Task: estimate the ML-r²SCAN with HSE06 band edges result for a Mg-on-Al substitution in CaAl4O7 (space group C2/c) (remark: further charges may be stable).
Answer: (0/−) level relative to the valence band maximum 1.56 eV

Q: What does ML-r²SCAN with HSE06 band edges give for a Ca-on-Te substitution in OsTe2 (space group Pnnm) (remark: further charges may be stable)?
A: The (0/−) level relative to the valence band maximum is 0.14 eV.

Q: What does ML-r²SCAN+rVV10 with HSE06 band edges give for an As-on-Ge substitution in GeS2 (space group Fdd2) (remark: further charges may be stable)?
A: The (0/−) level relative to the valence band maximum is 2.03 eV.

Q: What does ML-hybrid DFT (HSE06) give for a Cl-on-S substitution in Cu2CdSiSeS3 (space group Cm) (remark: further charges may be stable)?
A: The (0/−) level relative to the valence band maximum is 2.11 eV.

Task: estimate the ML-hybrid DFT (HSE06) result for Mg on the Se site in MgGeSe2 (space group P-3m1) (remark: further charges may be stable).
Answer: (0/−) level relative to the valence band maximum 0.87 eV

Q: What does ML-r²SCAN with HSE06 band edges give for a C-on-As substitution in YAsO4 (space group I41/amd) (remark: further charges may be stable)?
A: The (0/−) level relative to the valence band maximum is 2.16 eV.

Task: estimate the ML-hybrid DFT (HSE06) result for a N-on-Se substitution in HgGa4As4Se (space group R3m) (remark: further charges may be stable).
Answer: (0/−) level relative to the valence band maximum 0.00 eV

Task: estimate the ML-r²SCAN+rVV10 with HSE06 band edges result for a Li-on-Mg substitution in Mg3CdTe4 (space group P-43m) (remark: further charges may be stable).
Answer: (0/−) level relative to the valence band maximum 0.55 eV

Q: What does ML-DD-RSH-CAM give for a Mn-on-Th substitution in ThPoO (space group P4/nmm) (remark: further charges may be stable)?
A: The (0/−) level relative to the valence band maximum is 0.00 eV.

Q: What does ML-hybrid DFT (HSE06) give for a S-site vacancy in Tl2S3 (space group P61) (remark: further charges may be stable)?
A: The (0/−) level relative to the valence band maximum is 1.29 eV.

Q: What does ML-hybrid DFT (HSE06) give for a Mg-on-Ga substitution in In3GaO6 (space group Ia-3) (remark: further charges may be stable)?
A: The (0/−) level relative to the valence band maximum is 0.50 eV.

Task: estimate the ML-r²SCAN with HSE06 band edges result for a C-on-P substitution in CdP2 (space group P43212) (remark: further charges may be stable).
Answer: (0/−) level relative to the valence band maximum 0.59 eV

Q: What does ML-hybrid DFT (HSE06) give for Ru on Ta's site in Sr2GaTaO6 (space group I4/m) (remark: further charges may be stable)?
A: The (0/−) level relative to the valence band maximum is 1.98 eV.

Task: estimate the ML-r²SCAN with HSE06 band edges result for an Al-on-Si substitution in Cd2Si2AsP3 (space group P-1) (remark: further charges may be stable).
Answer: (0/−) level relative to the valence band maximum 0.03 eV

Task: estimate the ML-hybrid DFT (HSE06) result for a Ni-on-Sn substitution in Ca2SnO4 (space group Pbam) (remark: further charges may be stable).
Answer: (0/−) level relative to the valence band maximum 1.62 eV

Task: estimate the ML-r²SCAN with HSE06 band edges result for a Ga-site vacancy in LaGa7N8 (space group Cm) (remark: further charges may be stable).
Answer: (0/−) level relative to the valence band maximum 1.42 eV

Q: What does ML-r²SCAN+rVV10 with HSE06 band edges give for Be vacancy in Sr2BeBiP (space group P21/m) (remark: further charges may be stable)?
A: The (0/−) level relative to the valence band maximum is 0.13 eV.

Task: estimate the ML-r²SCAN with HSE06 band edges result for an O-site vacancy in BaMgO2 (space group Cmcm) (remark: further charges may be stable).
Answer: (0/−) level relative to the valence band maximum 4.85 eV

Task: estimate the ML-DD-RSH-CAM result for an Al-on-Mg substitution in Cu2MgSiSeS3 (space group Cm) (remark: further charges may be stable).
Answer: (0/−) level relative to the valence band maximum 3.04 eV

Q: What does ML-r²SCAN with HSE06 band edges give for a Zr-site vacancy in ZrS2O8 (space group C2/c) (remark: further charges may be stable)?
A: The (0/−) level relative to the valence band maximum is 1.88 eV.

Task: estimate the ML-hybrid DFT (HSE06) result for an In-on-La substitution in La7TlSe8S3 (space group P-1) (remark: further charges may be stable).
Answer: (0/−) level relative to the valence band maximum 1.56 eV

Task: estimate the ML-r²SCAN+rVV10 with HSE06 band edges result for a Ta-on-In substitution in Cu2InAlTe4 (space group I-4) (remark: further charges may be stable).
Answer: (0/−) level relative to the valence band maximum 1.31 eV

Task: estimate the ML-DD-RSH-CAM result for a Li-on-Mg substitution in inverse spinel MgGa2O4 (space group P4122) (remark: further charges may be stable).
Answer: (0/−) level relative to the valence band maximum 2.43 eV

Q: What does ML-hybrid DFT (HSE06) give for a Sr-on-Na substitution in Na3AcSc2Te6 (space group C2/m) (remark: further charges may be stable)?
A: The (0/−) level relative to the valence band maximum is 1.89 eV.